# Values estimated by a neural network for materials that may not exist (not simulated directly)

Ge (111) covered by Mg₃La
functional: ML-r²SCAN with HSE06 band edges
remark: this method failed a lab check
n-type SBH: 0.45 eV

AlAs (001) covered by V₃Sn
functional: ML-r²SCAN with HSE06 band edges
remark: this method failed a lab check
n-type SBH: 0.87 eV

c-BN (001) covered by TiC
functional: ML-r²SCAN with HSE06 band edges
remark: this method failed a lab check
n-type SBH: 2.46 eV

InAlP₂ (110) covered by WC
functional: ML-r²SCAN with HSE06 band edges
remark: this method failed a lab check
n-type SBH: 0.91 eV

YB2 on SiGe(001)
functional: ML-r²SCAN with HSE06 band edges
remark: this method failed a lab check
n-type SBH: 0.52 eV

ZnTe (110) covered by Nb₃Pt
functional: ML-r²SCAN with HSE06 band edges
remark: this method failed a lab check
n-type SBH: 1.04 eV

O-terminated diamond (110) covered by TiGa₃
functional: ML-r²SCAN with HSE06 band edges
remark: this method failed a lab check
n-type SBH: 3.24 eV

MoP on AlN(0001)
functional: ML-r²SCAN with HSE06 band edges
remark: this method failed a lab check
n-type SBH: 2.23 eV

O-terminated diamond (110) covered by ScAs
functional: ML-r²SCAN with HSE06 band edges
remark: this method failed a lab check
n-type SBH: 3.50 eV

AlN (0001) covered by ZrSi
functional: ML-r²SCAN with HSE06 band edges
remark: this method failed a lab check
n-type SBH: 2.51 eV

GaN (0001̄) covered by LaPd₃
functional: ML-r²SCAN with HSE06 band edges
remark: this method failed a lab check
n-type SBH: 1.72 eV

Si (110) covered by BaSi₆, with segregated Ti
functional: ML-r²SCAN with HSE06 band edges
remark: this method failed a lab check
n-type SBH: 0.43 eV